Surrogate-model predictions for real and hypothetical materials (not calculations)

ML-r2SCAN+rVV10 run on RuAl(110) (Pm-3m)/Cu2ZnSnS4(100) (I-4) stack (remark: this method failed a lab check) finished: work per unit area to separate the interface into two free surfaces = 2.27 J/m^2
ML-r2SCAN+rVV10 run on P6322 Ni3N(0001) on P42/mnm Bi2MgO6(100) (remark: this method failed a lab check) finished: work per unit area to separate the interface into two free surfaces = 3.90 J/m^2
ML-r2SCAN+rVV10 run on InGaAs2(112) (P-4m2) [zincblende (110)]/FePd(101) (P4/mmm) stack (remark: this method failed a lab check) finished: work per unit area to separate the interface into two free surfaces = 2.07 J/m^2
ML-r2SCAN+rVV10 run on I4/mmm SrO2(001) on P-4m2 AlInP2(112) [zincblende (110)] (remark: this method failed a lab check) finished: work per unit area to separate the interface into two free surfaces = 0.97 J/m^2
ML-r2SCAN+rVV10 run on NaN3(01-12) (R-3m)/GeS(100) (Pnma) stack (remark: this method failed a lab check) finished: work per unit area to separate the interface into two free surfaces = 0.25 J/m^2
ML-r2SCAN+rVV10 run on LaSF(001) (P4/nmm)/In(111) (Fm-3m) stack (remark: this method failed a lab check) finished: work per unit area to separate the interface into two free surfaces = 0.65 J/m^2
ML-r2SCAN+rVV10 run on Zr(0001) (P6_3/mmc)/CuAlS2(101) (I-42d) stack (remark: this method failed a lab check) finished: work per unit area to separate the interface into two free surfaces = 2.37 J/m^2
ML-r2SCAN+rVV10 run on HgF2(100) (Fm-3m)/BaB2O4(11-20) (R3c) stack (remark: this method failed a lab check) finished: work per unit area to separate the interface into two free surfaces = 1.22 J/m^2
ML-r2SCAN+rVV10 run on SnTe(110) (Fm-3m)/YNi2(110) (Fd-3m) stack (remark: this method failed a lab check) finished: work per unit area to separate the interface into two free surfaces = 2.44 J/m^2
ML-r2SCAN+rVV10 run on Pt(111) (Fm-3m)/Pt2B(0001) (P6_3/mmc) stack (remark: this method failed a lab check) finished: work per unit area to separate the interface into two free surfaces = 4.11 J/m^2
ML-r2SCAN+rVV10 run on BaB2O4(11-20) (R3c)/TcP3(100) (Pnma) stack (remark: this method failed a lab check) finished: work per unit area to separate the interface into two free surfaces = 0.71 J/m^2
ML-r2SCAN+rVV10 run on InN(11-20) (P6_3mc)/Ti2AlN(0001) (P6_3/mmc) stack (remark: this method failed a lab check) finished: work per unit area to separate the interface into two free surfaces = 4.32 J/m^2
ML-r2SCAN+rVV10 run on MoTe2(0001) (P6_3/mmc)/K3AuO(110) (Pm-3m) stack (remark: this method failed a lab check) finished: work per unit area to separate the interface into two free surfaces = 0.33 J/m^2
ML-r2SCAN+rVV10 run on C(110) (Fd-3m)/CaZrO3(010) (Pnma) stack (remark: this method failed a lab check) finished: work per unit area to separate the interface into two free surfaces = 1.75 J/m^2
ML-r2SCAN+rVV10 run on SnSe2(0001) (P-3m1)/Fe(110) (Im-3m) stack (remark: this method failed a lab check) finished: work per unit area to separate the interface into two free surfaces = 2.50 J/m^2
ML-r2SCAN+rVV10 run on Li2CeP2(0001) (P-3m1)/BN(110) (F-43m) stack (remark: this method failed a lab check) finished: work per unit area to separate the interface into two free surfaces = 0.51 J/m^2
ML-r2SCAN+rVV10 run on LuMg(111) (Pm-3m)/SiSe2(010) (Ibam) stack (remark: this method failed a lab check) finished: work per unit area to separate the interface into two free surfaces = 2.48 J/m^2
ML-r2SCAN+rVV10 run on MgGeAs2(001) (I-42d)/PbTiO3(100) (Pm-3m) stack (remark: this method failed a lab check) finished: work per unit area to separate the interface into two free surfaces = 1.15 J/m^2
ML-r2SCAN+rVV10 run on LaNbO4(22-1) (C2/c)/SrSiO3(10-1) (C2/c) stack (remark: this method failed a lab check) finished: work per unit area to separate the interface into two free surfaces = 1.16 J/m^2
ML-r2SCAN+rVV10 run on Fm-3m HoS(100) on I4mm Pb2ZrTiO6(110) [perovskite (100)] (remark: this method failed a lab check) finished: work per unit area to separate the interface into two free surfaces = 2.01 J/m^2
ML-r2SCAN+rVV10 run on CaAg(010) (Cmcm)/AlGaAs2(100) (P-4m2) [zincblende (110)] stack, fit 2 (remark: this method failed a lab check) finished: work per unit area to separate the interface into two free surfaces = 1.32 J/m^2
ML-r2SCAN+rVV10 run on ZrGe2(021) (Cmcm)/CuBS2(103) (I-42d) stack (remark: this method failed a lab check) finished: work per unit area to separate the interface into two free surfaces = 1.04 J/m^2
ML-r2SCAN+rVV10 run on ZrS3(001) (P2_1/m)/NaF(100) (Fm-3m) stack (remark: this method failed a lab check) finished: work per unit area to separate the interface into two free surfaces = 0.25 J/m^2
ML-r2SCAN+rVV10 run on VN(100) (Fm-3m)/RuAs2(001) (Pnnm) stack (remark: this method failed a lab check) finished: work per unit area to separate the interface into two free surfaces = 1.72 J/m^2
ML-r2SCAN+rVV10 run on Cu2O(110) (Pn-3m)/Hf3Te2(001) (I4/mmm) stack (remark: this method failed a lab check) finished: work per unit area to separate the interface into two free surfaces = 0.84 J/m^2
ML-r2SCAN+rVV10 run on Ag2O3(010) (Fdd2)/BaGeO3(001) (P2_12_12_1) stack (remark: this method failed a lab check) finished: work per unit area to separate the interface into two free surfaces = 1.08 J/m^2
ML-r2SCAN+rVV10 run on CuBSe2(103) (I-42d)/Ti2AlN(0001) (P6_3/mmc) stack (remark: this method failed a lab check) finished: work per unit area to separate the interface into two free surfaces = 3.24 J/m^2
ML-r2SCAN+rVV10 run on In6WO12(0001) (R-3)/Ba2MgWO6(111) (Fm-3m) stack (remark: this method failed a lab check) finished: work per unit area to separate the interface into two free surfaces = 1.20 J/m^2
ML-r2SCAN+rVV10 run on I4/mmm Ba2ZrO4(001) on F-43m GaP(110) (remark: this method failed a lab check) finished: work per unit area to separate the interface into two free surfaces = 0.56 J/m^2
ML-r2SCAN+rVV10 run on Fm-3m Cu(100) on P21/c BaO2H2(001) (remark: this method failed a lab check) finished: work per unit area to separate the interface into two free surfaces = 0.74 J/m^2
ML-r2SCAN+rVV10 run on MnO(100) (Fm-3m)/Cs2SnCl6(100) (Fm-3m) stack, fit 3 (remark: this method failed a lab check) finished: work per unit area to separate the interface into two free surfaces = 0.16 J/m^2
ML-r2SCAN+rVV10 run on Pd3P2S8(0001) (P-3m1)/WN(10-10) (P-6m2) stack (remark: this method failed a lab check) finished: work per unit area to separate the interface into two free surfaces = 0.28 J/m^2